Estimates for ideal, clean interfaces

Task: estimate the surrogate r2SCAN+rVV10 result for P6_3mc Ru7B3(10-10) on top of Pnma SrCaSi(100) (remark: this method failed a lab check: work of separation).
Answer: work of separation 2.61 J m⁻²

Task: estimate the surrogate r2SCAN+rVV10 result for Pna2_1 MgSiN2(010) on top of Pca2_1 ZrO2(110).
Answer: work of separation 2.38 J m⁻²

Task: estimate the surrogate r2SCAN+rVV10 result for P2_1/m TaSe3(10-2) on top of Pm-3m LaPb3(110).
Answer: work of separation 1.27 J m⁻²

Task: estimate the surrogate r2SCAN+rVV10 result for a Hf(0001) coating on MoB(110) (α-MoB structure) (remark: this method has passed no lab check, and failed one on pairs that react).
Answer: work of separation 4.66 J m⁻²

Q: What does surrogate r2SCAN+rVV10 give for Fm-3m Al(100) on top of Pm-3m Po(100)?
A: The work of separation is 0.83 J m⁻².

Task: estimate the surrogate r2SCAN+rVV10 result for Pm-3m YZn(110) on top of Pnma SrZrO3(001) (remark: this method failed a lab check: work of separation).
Answer: work of separation 1.53 J m⁻²

Task: estimate the surrogate r2SCAN+rVV10 result for Immm V3B4(001) on top of Cmc2_1 Sr2Nb2O7(010) (remark: this method failed a lab check: work of separation).
Answer: work of separation 2.12 J m⁻²

Task: estimate the surrogate r2SCAN+rVV10 result for P6_3/mmc NiAs(10-10) on top of P-3m1 HfS2(0001) (remark: this method failed a lab check: work of separation).
Answer: work of separation 0.28 J m⁻²

Task: estimate the surrogate r2SCAN+rVV10 result for C2/m CuAl(10-1) on top of I4/mmm TiH2(101).
Answer: work of separation 1.87 J m⁻²

Q: What does surrogate r2SCAN+rVV10 give for Pm-3m HfRu(110) on top of R-3m CaCN2(01-12) (remark: this method failed a lab check: work of separation)?
A: The work of separation is 1.21 J m⁻².

Task: estimate the surrogate r2SCAN+rVV10 result for Fm-3m TiC(100) on Cmcm NbB(001).
Answer: work of separation 3.5 J m⁻²

Q: What does surrogate r2SCAN+rVV10 give for C2/m Nb6C5(110) on Pm-3m YbHg(110)?
A: The work of separation is 2.51 J m⁻².